Estimates, from a fitted model

# ML-estimated volume per atom [Å³]; ML-estimated Debye temperature [kelvin]
KIn$_{0.05}$Mn$_{0.95}$Bi: 31 170
Li10Sn3B6: 13.2 480
CdHg$_3$N: 21 110
BiBrMnSe$_2$: 26 170
Cu$_5$H$_8$C$_2$Cl$_4$N$_2$O$_4$: 12.7 250
MgVP2S7: 22 260
Ho$_2$Ni$_9$Ru$_5$: 13.7 360
ScSiRu3: 14.6 410
Bi2AlHo2BrO7: 15.5 300
Ba$_3$Pb$_3$I$_2$: 40 130
PrNa3C3O12 (Pna21, orthorhombic): 13.2 350
Ni3B2H20Cl8C12O2: 12.6 250
K4Ag2Si6O15 (C2/c): 15.1 390
SrHo$_2$NiO$_5$: 12.9 380
NdHS$_2$O$_8$: 12.2 370
TbBa2C3O9Cl: 14.6 330